Estimated by a model fitted to DFT

zinc-blende GaAs in F-43m, Nb on Ga's site next to S on As's site; ML-hybrid DFT (HSE06) (remark: shallow levels aren't counted); transition level above valence band (+2/+1): 0.14 eV
3C-silicon carbide in F-43m, No. 216, complex formed by Cd substituting for Si and Be substituting for Si; surrogate hybrid DFT (HSE06) (remark: shallow levels aren't counted); transition level above valence band (-2/-3): 1.8 eV